Approximate values from a learned model for known or invented materials (not simulated directly):

trigonal copper antimonide (Cu3Sb2) in P3, trigonal by ML-r2SCAN+rVV10 -> shear modulus 25.8 GPa
tetragonal LaSrSbO in P4/nmm, tetragonal, (100) face, from the bulk band edges by ML-hybrid DFT (HSE06) -> ionization potential 3.09 eV
Si0.53125Ge0.46875/Ge on GaAs(110) by ML-HSE06 + spin-orbit coupling (remark: this method failed a lab check) -> hole barrier from the first layer into the second -0.35 eV
orthorhombic ZnGa4As4S in Imm2, orthorhombic, interstitial Zn by ML-r2SCAN with HSE06 band edges (remark: further charges may be stable) -> transition level above valence band (+1/0) 1.19 eV
hexagonal CoSn intermetallic in P6/mmm, hexagonal, Co vacancy diffusion, path: the easiest by ML-r2SCAN on a learned potential's paths -> migration barrier 1.70 eV
cubic LaS(100) deposited on tetragonal GeO2(100), fit 3 by ML-r2SCAN+rVV10 (remark: this method failed a lab check) -> work of separation 1.91 J/m²
InAs/In0.75Ga0.25As0.3125P0.6875, pseudomorphic on GaSb(001) by ML-HSE06 + spin-orbit coupling (remark: this method failed a lab check) -> electron barrier from the first layer into the second 0.33 eV
monoclinic HfTe3(001)/cubic BAs(110) by ML-r2SCAN+rVV10 with HSE06 band edges (remark: this method failed a lab check) -> electron barrier 1.45 eV
Ti2Mn2Ge2Te3Se7 in Pm, (011) surface by ML-r2SCAN+rVV10 -> work function 5.20 eV
cubic LiZn(100)/hexagonal CdS(10-10) by ML-r2SCAN+rVV10 with HSE06 band edges (remark: this method failed a lab check) -> electron barrier 0.09 eV
monoclinic cesium sodium zinc hydride (CsNaZnH4) in P21/m, monoclinic by ML-hybrid DFT (HSE06) -> estimated band gap 4.91 eV
monoclinic lithium copper uranium telluride (Li2Cu2UTe4) in C2/m, monoclinic by ML-r2SCAN+rVV10 -> plasma frequency 1.24 eV
hexagonal In2(CN2)3 in P63/mcm, hexagonal by ML-DFT (r2SCAN) -> electronic permittivity 3.83
cubic CdS(110) deposited on cubic InAs(110), fit 3 by ML-r2SCAN+rVV10 (remark: this method failed a lab check) -> work of separation 1.22 J/m²
amorphous Ge7S67Se18Te8 by ML-r2SCAN+rVV10 (remark: a learned potential made the glass) -> density 2.92 g/cm³
rhombohedral yttrium zinc gallium silicide (Y2Zn3Ga4Si) in R-3m, rhombohedral by ML-DFT (r2SCAN) -> estimated band gap 0.00 eV
film of Al3Ru on a-HfO2 by ML-DFT (r2SCAN) (remark: a learned potential made the glass; this method failed a lab check) -> effective work function 3.47 eV
orthorhombic Cs3Sn2I4Br3 in Imm2, orthorhombic by ML-r2SCAN+rVV10 -> estimated band gap 0.91 eV
hexagonal tantalum nickel silicide (Ta4Ni3Si2) in P-62m, hexagonal by ML-DFT (r2SCAN) -> plasma frequency 2.48 eV
monoclinic cadmium strontium iodide (CdSrI4) in C2, monoclinic by ML-r2SCAN+U+rVV10 -> hole mass 1.62 m_e
monoclinic CoIn3 intermetallic in C2/m, monoclinic, (001) face by ML-r2SCAN+rVV10 -> work function 4.16 eV
rhombohedral Y3RuZn8 intermetallic in R-3m, rhombohedral by ML-DFT (r2SCAN) -> formation energy -0.38 eV per atom
W on AlGaN2(000-1) by ML-DFT (r2SCAN) -> interface energy 1.92 J/m²
GaFeRu2O8 in Ibam by ML-DFT (r2SCAN) (remark: without LO-TO splitting) -> highest zone-center phonon frequency 760 cm⁻¹